Task: estimate the ML-DFT-r2SCAN result for AgLu on amorphous Al2O3 (remark: a learned potential made the glass; this method failed a lab check).
Answer: gate electrode EWF 3.41 eV

Q: What does ML-DFT-HSE06 give for Bi6RhO12 (space group R-3)?
A: The estimated band gap is 0.61 eV.

Task: estimate the ML-DFT-r2SCAN result for Sr3Tm2O5Cl2 (space group #139).
Answer: electronic dielectric constant 3.42

Q: What does ML-r²SCAN on a learned potential's paths give for Li hopping between interstitial positions in LiCl·H2O (space group #63) (ion charge: 1, path: the easiest)?
A: The diffusion barrier is 0.30 eV.

Q: What does ML-r²SCAN+rVV10 with HSE06 band edges give for a Ta(110)/LiYF4(112) stack?
A: The Schottky barrier height for electrons is 3.61 eV.

Task: estimate the ML-r²SCAN+U result for CaLaNiTaO6 (space group #7).
Answer: CBM effective mass 8.1 m_0

Q: What does ML-r²SCAN+rVV10 give for monolayer arsenene on Ta(111)?
A: The ideal work of separation (unrelaxed) is 5.83 J/m².

Q: What does ML-DFT-r2SCAN give for the (101) facet of Pd8In2Ga (space group #123)?
A: The γ_surf is 1.47 J/m².

Task: estimate the ML-r²SCAN+rVV10 with HSE06 band edges result for monolayer BiOBr on Os(10-10) (remark: this method failed a lab check).
Answer: Schottky barrier height for electrons -0.40 eV

Q: What does ML-r²SCAN+rVV10 give for C6H3ClN2O4 (space group #19)?
A: The estimated band gap is 2.44 eV.

Q: What does ML-r²SCAN+rVV10 give for C10H13O11Pr (space group C222)?
A: The E_f is -0.94 eV/atom.

Q: What does ML-DFT-r2SCAN give for SrAlB3O7 (space group #67)?
A: The ε_s is 9.1.